crystal	space group	method	states at Fermi level [per eV per atom]
Ta2Cr3C2	I4/mmm	ML-DFT-r2SCAN	0.381
CoPd3Ge2	P-62m	ML-DFT-r2SCAN	0.292